# Output of a DFT surrogate

According to an ML model of a dielectric-dependent hybrid with spin–orbit coupling, PbHf0.75Sn0.25O3/K0.5Ag0.5NbO3 on KNbO3(001) (remark: this method failed a lab check) has an electron barrier from the first layer into the second of -0.82 eV.

According to an ML model of a dielectric-dependent hybrid with spin–orbit coupling, the K<sub>0.5</sub>Na<sub>0.5</sub>Ta<sub>0.25</sub>Nb<sub>0.75</sub>O<sub>3</sub>/lanthanum scandate heterojunction (substrate: BaSnO<sub>3</sub>(001)) (remark: this method failed a lab check) has an electron barrier from the first layer into the second of 2.91 eV.

At the ML model of a dielectric-dependent hybrid with spin–orbit coupling level, Na0.5Ag0.5TaO3/PbTiO3 on BaZr0.75Hf0.25O3(001) (remark: this method failed a lab check) shows an electron barrier from the first layer into the second of -0.47 eV.

At the ML model of a dielectric-dependent hybrid with spin–orbit coupling level, the yttrium scandate/bismuth scandate heterojunction (substrate: Sr<sub>0.5</sub>Ca<sub>0.5</sub>ZrO<sub>3</sub>(001)) (remark: this method failed a lab check) shows an electron barrier from the first layer into the second of -2.14 eV.

At the ML model of a dielectric-dependent hybrid with spin–orbit coupling level, the calcium stannate/sodium antimonate heterojunction (substrate: SrTiO<sub>3</sub>(001)) (remark: this method failed a lab check) shows an electron barrier from the first layer into the second of -1.99 eV.

According to an ML model of a dielectric-dependent hybrid with spin–orbit coupling, KTa0.5Nb0.5O3/Ba0.5Sr0.5Hf0.25Ti0.75O3 on LaScO3(001) (remark: this method failed a lab check) has an electron barrier from the first layer into the second of 0.31 eV.

At the ML model of a dielectric-dependent hybrid with spin–orbit coupling level, the PbZr<sub>x</sub>Sn<sub>1−x</sub>O<sub>3</sub> (x = 0.75)/lanthanum yttrium oxide heterojunction (substrate: SrSnO<sub>3</sub>(001)) (remark: this method failed a lab check) shows an electron barrier from the first layer into the second of 2.97 eV.

According to an ML model of a dielectric-dependent hybrid with spin–orbit coupling, the K<sub>0.5</sub>Ag<sub>0.5</sub>Nb<sub>0.75</sub>Sb<sub>0.25</sub>O<sub>3</sub>/Ba<sub>0.5</sub>Sr<sub>0.5</sub>Hf<sub>0.25</sub>Ti<sub>0.75</sub>O<sub>3</sub> heterojunction (substrate: SrHfO<sub>3</sub>(001)) (remark: this method failed a lab check) has an electron barrier from the first layer into the second of 0.50 eV.

According to an ML model of a dielectric-dependent hybrid with spin–orbit coupling, the sodium antimonate/La<sub>x</sub>Bi<sub>1−x</sub>ScO<sub>3</sub> (x = 0.5) heterojunction (substrate: SrHf<sub>0.25</sub>Ti<sub>0.75</sub>O<sub>3</sub>(001)) (remark: this method failed a lab check) has an electron barrier from the first layer into the second of 2.28 eV.

At the ML model of a dielectric-dependent hybrid with spin–orbit coupling level, β-Al1.5In0.5O3/β-Al1.25In0.5Ga0.25O3 on β-In0.25Ga1.75O3(010) (remark: this method failed a lab check) shows an electron barrier from the first layer into the second of -0.39 eV.

At the ML model of a dielectric-dependent hybrid with spin–orbit coupling level, the NaTa<sub>x</sub>Sb<sub>1−x</sub>O<sub>3</sub> (x = 0.5)/sodium antimonate heterojunction (substrate: LSAT(001)) (remark: this method failed a lab check) shows an electron barrier from the first layer into the second of -2.11 eV.

According to an ML model of a dielectric-dependent hybrid with spin–orbit coupling, the β-Ga<sub>2</sub>O<sub>3</sub>/β-Al<sub>x</sub>In<sub>1−x</sub>GaO<sub>3</sub> (x = 0.5) heterojunction (substrate: β-Al<sub>0.25</sub>Ga<sub>1.75</sub>O<sub>3</sub>(010)) (remark: this method failed a lab check) has an electron barrier from the first layer into the second of -0.15 eV.

At the ML model of a dielectric-dependent hybrid with spin–orbit coupling level, the LaLu<sub>x</sub>Y<sub>1−x</sub>O<sub>3</sub> (x = 0.75)/lanthanum scandate heterojunction (substrate: LaAl<sub>0.5</sub>Y<sub>0.5</sub>O<sub>3</sub>(001)) (remark: this method failed a lab check) shows an electron barrier from the first layer into the second of -0.69 eV.

At the ML model of a dielectric-dependent hybrid with spin–orbit coupling level, the potassium tantalate/sodium niobate heterojunction (substrate: SrTiO<sub>3</sub>(001)) (remark: this method failed a lab check) shows an electron barrier from the first layer into the second of -0.28 eV.

At the ML model of a dielectric-dependent hybrid with spin–orbit coupling level, the LaAl<sub>x</sub>Ga<sub>1−x</sub>O<sub>3</sub> (x = 0.25)/lanthanum aluminate heterojunction (substrate: LaAlO<sub>3</sub>(001)) (remark: this method failed a lab check) shows an electron barrier from the first layer into the second of -0.03 eV.

At the ML model of a dielectric-dependent hybrid with spin–orbit coupling level, β-Sc1.25In0.25Ga0.5O3/β-Al0.75Ga1.25O3 on β-Al0.5Ga1.5O3(001) (remark: this method failed a lab check) shows an electron barrier from the first layer into the second of -0.32 eV.

At the ML model of a dielectric-dependent hybrid with spin–orbit coupling level, the β-Al<sub>0.75</sub>In<sub>0.5</sub>Ga<sub>0.75</sub>O<sub>3</sub>/β-(Al<sub>x</sub>Ga<sub>1−x</sub>)<sub>2</sub>O<sub>3</sub> (x = 0.75) heterojunction (substrate: β-Al<sub>0.5</sub>In<sub>0.5</sub>GaO<sub>3</sub>(010)) (remark: this method failed a lab check) shows an electron barrier from the first layer into the second of 1.28 eV.

At the ML model of a dielectric-dependent hybrid with spin–orbit coupling level, the La<sub>x</sub>Y<sub>1−x</sub>ScO<sub>3</sub> (x = 0.5)/PbZr<sub>x</sub>Ti<sub>1−x</sub>O<sub>3</sub> (x = 0.25) heterojunction (substrate: SrTiO<sub>3</sub>(001)) (remark: this method failed a lab check) shows an electron barrier from the first layer into the second of -2.94 eV.

At the ML model of a dielectric-dependent hybrid with spin–orbit coupling level, the β-Ga<sub>2</sub>O<sub>3</sub>/β-Al<sub>1.25</sub>In<sub>0.5</sub>Ga<sub>0.25</sub>O<sub>3</sub> heterojunction (substrate: β-Al<sub>0.5</sub>Ga<sub>1.5</sub>O<sub>3</sub>(001)) (remark: this method failed a lab check) shows an electron barrier from the first layer into the second of 0.40 eV.

At the ML model of a dielectric-dependent hybrid with spin–orbit coupling level, the strontium zirconate/potassium niobate heterojunction (substrate: KTaO<sub>3</sub>(001)) (remark: this method failed a lab check) shows an electron barrier from the first layer into the second of -2.56 eV.

At the ML model of a dielectric-dependent hybrid with spin–orbit coupling level, the lanthanum aluminate/sodium antimonate heterojunction (substrate: SrTiO<sub>3</sub>(001)) (remark: this method failed a lab check) shows an electron barrier from the first layer into the second of -2.82 eV.

According to an ML model of a dielectric-dependent hybrid with spin–orbit coupling, the SrZr<sub>x</sub>Ti<sub>1−x</sub>O<sub>3</sub> (x = 0.5)/strontium hafnate heterojunction (substrate: CaSnO<sub>3</sub>(001)) (remark: this method failed a lab check) has an electron barrier from the first layer into the second of 1.45 eV.

At the ML model of a dielectric-dependent hybrid with spin–orbit coupling level, the β-Al<sub>0.75</sub>In<sub>0.5</sub>Ga<sub>0.75</sub>O<sub>3</sub>/β-Al<sub>1.25</sub>In<sub>0.25</sub>Ga<sub>0.5</sub>O<sub>3</sub> heterojunction (substrate: β-Al<sub>1.5</sub>In<sub>0.5</sub>O<sub>3</sub>(001)) (remark: this method failed a lab check) shows an electron barrier from the first layer into the second of 0.61 eV.

According to an ML model of a dielectric-dependent hybrid with spin–orbit coupling, the Y<sub>0.5</sub>Bi<sub>0.5</sub>Al<sub>0.75</sub>Sc<sub>0.25</sub>O<sub>3</sub>/PbZr<sub>x</sub>Ti<sub>1−x</sub>O<sub>3</sub> (x = 0.75) heterojunction (substrate: SrZr<sub>0.25</sub>Hf<sub>0.75</sub>O<sub>3</sub>(001)) (remark: this method failed a lab check) has an electron barrier from the first layer into the second of -0.44 eV.